Neural-network predictions for possibly hypothetical materials (not first-principles results).

We ran ML-r²SCAN on HfZrSc4CuN in C2 and found that its modulus of rigidity (G) is 49 GPa.